To the reader: each result here is what a machine-learned model estimates the named functional would give, not a calculation or measurement. Some random noise has been added.

What does surrogate HSE06 hybrid DFT give for the association energy (energy released on pairing) for neutral pair from neutral constituents of H on N's site next to Re on Al's site in wurtzite AlN (P63mc)? 0.9 eV.
In surrogate r2SCAN meta-GGA, the work of separation (relaxed, with the impurity staying on whichever surface gives the lower energy) associated with a film of Cu(111) on Ti₂N(111) (anti-rutile type) with O at an areal density of 4.7 nm^-2 at the interface (remark: not checked against measurements) is 1.0 J/m^2.
[surrogate r2SCAN meta-GGA] The interface segregation energy for Al occupying one Ge site at the plane of contact between Ru₂Si (Co2Si type) and Ge(111) (remark: an idealized interface) is -1.0 eV.
Next is a nearest-neighbor Y(In)–V(Ga) pair in monoclinic InGaZnO4 (indium gallium zinc oxide) (P2/m, no. 10, ordered alloy phase), where surrogate HSE06 hybrid DFT puts the binding energy (positive if they attract) (between neutral defects) at 0.0 eV.
